Formula; Symmetry; Case; Theory; Result
AgGa3As2S2; P-4m2; -; ML-DFT (r2SCAN); highest longitudinal piezoelectric charge constant d 1.4 pC/N
KAgZrS3; R3; Pd on Ag's site; ML-r2SCAN+rVV10, against HSE06's band edges; depth ΔE of the deepest defect level from the closer of Ec and Ev 0.76 eV